Q: What does ML-r²SCAN give for amorphous Si54Ca46 oxynitride with 31% N (remark: a learned potential made the glass)?
A: The static dielectric constant is 10.3.

Q: What does ML-r²SCAN give for a-Al0.57B0.33Zr0.1Ox (remark: a learned potential made the glass)?
A: The static dielectric constant is 8.0.

Q: What does ML-r²SCAN give for a-La0.67Hf0.24Ti0.09Ox (remark: a learned potential made the glass)?
A: The static dielectric constant is 24.2.

Task: estimate the ML-r²SCAN result for amorphous La68B26Al6 oxide (remark: a learned potential made the glass).
Answer: static dielectric constant 20.1

Q: What does ML-r²SCAN give for a-Al0.67Si0.19B0.14Ox (remark: a learned potential made the glass)?
A: The static dielectric constant is 6.80.

Task: estimate the ML-r²SCAN result for a-Ti0.7Nb0.15Sr0.1Si0.05Ox (remark: a learned potential made the glass).
Answer: static dielectric constant 25.6

Task: estimate the ML-r²SCAN result for a-Nb0.76Bi0.24Ox (remark: a learned potential made the glass).
Answer: static dielectric constant 26.4

Q: What does ML-r²SCAN give for a-Hf0.46Se0.34Ge0.11As0.09 (remark: a learned potential made the glass)?
A: The static dielectric constant is 18.2.

Q: What does ML-r²SCAN give for a-Hf0.5Zr0.28Ta0.14Si0.08Ox (remark: a learned potential made the glass)?
A: The static dielectric constant is 18.7.

Q: What does ML-r²SCAN give for a-Te0.49Si0.23As0.17Ge0.11 (remark: a learned potential made the glass)?
A: The static dielectric constant is 14.7.

Q: What does ML-r²SCAN give for a-Te0.83Ti0.17 (remark: a learned potential made the glass)?
A: The static dielectric constant is 32.3.

Q: What does ML-r²SCAN give for amorphous Ge13Ag17Se33S37 (remark: a learned potential made the glass)?
A: The static dielectric constant is 13.3.